These calculated values have been blurred a little, so none is exact.

Approximate HSE06+SOC predicts the ΔSBH for electrons for the Sb dopant occupying the Ge position surrounded by 1 Ti and 3 Si within amorphous Ti<sub>0.50</sub>(Si,Ge)0.50 in contact with Si<sub>0.5</sub>Ge<sub>0.5</sub> (site 3 of sample 7) to be -0.09 eV.
This section concerns S replacing Si in atomic plane 1 of the interface between amorphous Ti<sub>0.50</sub>Si<sub>0.50</sub> and Si (site 7, coordinated to 4 Ti and 3 Si, wide sample 2), whose ΔSBH for electrons in approximate r²SCAN (VASP, unrelaxed) is about 0.0 eV.
Estimated ΔSBH for electrons for S for Ge in plane 2 (site 5, with 4 Si as neighbours) at a contact of amorphous Ti0.50(Si,Ge)0.50 on Si0.5Ge0.5, wide sample 1 (approximate r²SCAN (VASP, relaxed)): about -0.27 eV.
The ΔSBH for electrons for a substitutional boron impurity at the a-Ti<sub>0.50</sub>(Si,Ge)0.50-on-Si<sub>0.5</sub>Ge<sub>0.5</sub> contact (sample 18, atomic plane 2, Si site 1, first shell of 2 Ge and 2 Si), according to approximate HSE06+SOC, is about 0.32 eV.
The approximate HSE06+SOC ΔSBH for electrons for As_Si at the a-Ti<sub>0.33</sub>(Si,Ge)0.67/Si<sub>0.5</sub>Ge<sub>0.5</sub> contact (sample 4, plane 1, site 3, neighbors: 2 Ti, 2 Ge, 2 Si) is about -0.14 eV.
For reference, the approximate HSE06 (VASP, unrelaxed) ΔSBH for electrons for an atom of tin inserted among 1 Ti and 8 Si neighbours in a void of the amorphous Ti<sub>0.50</sub>Si<sub>0.50</sub> contact film on Si (sample no. 1, site no. 1) is about -0.10 eV.
For the ΔSBH for electrons for B substituting for Si in atomic layer 2 of the interface between amorphous Ti<sub>0.50</sub>Si<sub>0.50</sub> and Si (site 1, coordinated by 2 Ti and 4 Si, sample 9), the approximate r²SCAN (VASP, relaxed) value is about 0.01 eV.
The short answer is that the approximate r²SCAN (VASP, relaxed) ΔSBH for electrons for S_Si in the film at the a-Ti<sub>0.50</sub>Si<sub>0.50</sub>/Si interface (wide sample 9, site 8, coordination: 5 Ti, 3 Si) is about 0.1 eV.
[approximate HSE06+SOC] The ΔSBH for electrons for As substituting for Si in atomic layer 1 of the interface between amorphous Ni<sub>0.50</sub>Si<sub>0.50</sub> and Si (site 4, coordinated by 1 Ni and 4 Si, sample 3) is about -0.32 eV.
For reference, the approximate r²SCAN (Ansatz, on VASP's structure) ΔSBH for electrons for B_Si in the film at the a-Ti<sub>0.50</sub>Si<sub>0.50</sub>/Si interface (wide sample 4, site 1, coordination: 2 Ti, 4 Si) is about 0.1 eV.
